Calculated results with some random noise added

Crystal  Space group  Case  Method  Remark  Result
fcc Ag  -  vacancy-assisted diffusion of substitutional chromium on silver sites  approximate r2SCAN  -  3D migration barrier 0.28 eV
monoclinic ZrO2  -  strontium substitutional on zirconium  approximate HSE06  the host may rearrange around Sr_Zr(0)  transition level ε(0/2-) measured from the VBM 1.47 eV
rhombohedral LaAlO3  R-3c  silicon substitutional on aluminum adjacent to a vacancy on the lanthanum sublattice  approximate HSE06  -  complex binding energy (energy cost of separating the pair) for Si_Al^1+ + V_La^3- -> (Si_Al-V_La)^2- 0.31 eV
alpha-quartz SiO2  -  sulfur substitutional on oxygen adjacent to a zirconium substitutional on silicon  approximate HSE06  -  transition level ε(0/1-) measured from the VBM 6.99 eV